Estimates, from a fitted model

For each compound: ML-estimated highest phonon frequency [cm^-1]; ML-estimated bulk modulus [GPa]; ML-estimated Debye temperature [K]; ML-estimated average volume per atom [Å³/atom]
KLiBH5: 2300 16.1 400 11.27
MnCl2O6: 1100 15.0 240 15.40
NaCa(SO4)F·2H2O: 2900 40.9 400 10.64
V0.67Mo0.33O2: 750 198 580 10.30
Ti3SO9: 1200 97 520 12.45
BiI0.75Br0.25: 130 19.0 100 37.8
Mn2Fe3O5: 450 141 450 10.62
YCsS2: 280 46.1 270 28.8